Q: What does ML-r2SCAN+rVV10 with HSE06 band edges give for a hexagonal MoTe$_2$ (0001)/chalcopyrite AgGaTe$_2$ (101) junction?
A: The valence offset (film less substrate) is -0.1 eV.

Q: What does ML-r2SCAN with HSE06 band edges give for LaCu2 on β-Ga2O3(001) (remark: this method failed a lab check)?
A: The electron barrier is -0.1 eV.

Task: estimate the ML-DFT (PBEsol) result for MnFeRhP [F-43m].
Answer: phonon-limited resistivity at 300 K 45 μΩ cm

Task: estimate the ML-HSE06 hybrid DFT result for Rb$_3$AgO$_2$ [P4$_1$2$_1$2].
Answer: predicted band gap 3.0 eV

Q: What does ML-r2SCAN with HSE06 band edges give for a substitutional yttrium impurity at the thallium site in AlTlN$_2$ [Pmc2$_1$] (remark: further charges may be stable)?
A: The transition level above valence band (0/-1) is 2.0 eV.

Q: What does ML-r2SCAN with HSE06 band edges give for ErAu2 on InGaP2(110) (remark: this method failed a lab check; 4f levels left out)?
A: The electron barrier is 0.7 eV.

Task: estimate the ML-HSE06 with spin–orbit coupling result for the In$_{0.125}$Al$_{0.1875}$Ga$_{0.6875}$As$_{0.5625}$P$_{0.4375}$/InAlP (In content 81.25%) heterojunction on InP(001) (remark: this method failed a lab check).
Answer: hole barrier from the first layer into the second 0.4 eV

Task: estimate the ML-r2SCAN meta-GGA result for CaCuP2 [Cmcm].
Answer: predicted band gap 0.0 eV

Q: What does an ML model of a dielectric-dependent hybrid with spin–orbit coupling give for the β-(Al$_{0.375}$Ga$_{0.625}$)$_2$O$_3$/β-Al$_{0.75}$In$_{0.25}$GaO$_3$ heterojunction on β-In$_{0.25}$Ga$_{1.75}$O$_3$(010) (remark: this method failed a lab check)?
A: The electron barrier from the first layer into the second is -0.2 eV.

Task: estimate the ML-r2SCAN meta-GGA result for the CdP$_2$(01$\bar{1}$2) surface [P$\bar{3}$m1].
Answer: work function 4.5 eV

Task: estimate the ML-DFT (PBEsol) result for the WIr$_2$(0 1 3) surface [Immm].
Answer: work function 5.2 eV

Q: What does ML-r2SCAN meta-GGA give for crystalline Nb3AlN4 on amorphous HfO2 with 2 O/nm² between them (remark: a learned potential made the glass; this method failed a lab check)?
A: The effective work function is 3.9 eV.

Q: What does ML-r2SCAN meta-GGA give for AgZrF$_5$ [P2$_1$/c]?
A: The electronic permittivity is 2.6.

Q: What does ML-r2SCAN meta-GGA give for a-ZrO$_2$ with a Mo$_3$Re overlayer (remark: a learned potential made the glass)?
A: The unrelaxed work of separation is 3.0 J/m².

Q: What does ML-r2SCAN, quasi-harmonic to first order give for ZrF$_2$ [P6/mmm]?
A: The mean linear thermal expansion at 300 K by r2SCAN is 12 10⁻⁶/K.

Q: What does ML-r2SCAN meta-GGA give for the Ba$_2$BIr$_9$(10$\bar{1}$4) surface [R$\bar{3}$m]?
A: The work function is 3.4 eV.

Q: What does ML-r2SCANh give for CsCdScO$_3$ [P2/m]?
A: The static dielectric constant is 13.

Q: What does ML-r2SCAN meta-GGA give for Sr$_2$CaAl$_4$SnAu$_4$ [R$\bar{3}$m]?
A: The plasma frequency is 4.4 eV.

Task: estimate the ML-r2SCAN+rVV10 result for a-Te$_{0.76}$Se$_{0.24}$ (remark: a learned potential made the glass).
Answer: Young's modulus 18 GPa

Task: estimate the ML-HSE06 hybrid DFT result for Mg$_3$ZnCdNi$_3$O$_8$ [P6$_3$/mmc].
Answer: formation energy -1.8 eV per atom

Task: estimate the ML-r2SCAN with HSE06's shift result for amorphous Si89La11 oxynitride with 16% N (remark: a learned potential made the glass; this method failed a lab check).
Answer: predicted Tauc gap 5.7 eV

Q: What does ML-r2SCAN meta-GGA give for Cs$_6$K$_2$HgTe$_5$ [R$\bar{3}$]?
A: The electronic permittivity by r2SCAN is 4.0.

Q: What does ML-r2SCAN meta-GGA give for CaLaMgTaO$_6$ [Pc]?
A: The bulk modulus is 155 GPa.

Q: What does ML-r2SCAN meta-GGA give for the aluminum–tantalum anti-site defect pair in Ta$_3$AlC [Pm$\bar{3}$m] (charge: 0)?
A: The energy to exchange two nearby atoms is 1.4 eV.